Learned estimates of DFT results for materials that may not exist:

## rubidium tetrathiotungstate (Pnma), (101) surface, from the bulk band edges
ML-HSE06 hybrid DFT results
ionization potential (IP): 5.86 eV

## In (I4/mmm), dilute Zr solute
ML-r2SCAN meta-GGA results
impurity solution energy relative to its pure element: -0.50 eV

## GdAg24GaBi6F48 (P-1)
ML-r2SCANh results
heat of formation: -1.85 eV per atom

## HgAsP (P-421m)
ML-HSEsol results
predicted energy band gap: 0.65 eV